Learned estimates of DFT results for real and hypothetical materials (not first-principles results)

According to ML-r2SCAN+rVV10 with HSE06 band edges, PtGe2 (010) [Pnnm]/AgAuF4 (101) [I4/mcm] (remark: this method failed a lab check) has a φBn of 0.85 eV.
According to ML-r2SCAN+rVV10, Y3In2WO10 [P-1] has a predicted electronic band gap of 0.86 eV.